According to ML-r²SCAN+rVV10, RbTaOBr₄ (space group C2) has an isochoric specific heat at 298 K of 0.268 J/(g K).
At the ML-r2SCAN level, NbNiIrGa (space group I4̄m2) shows a daylight through a 10 nm film of 15.2 %.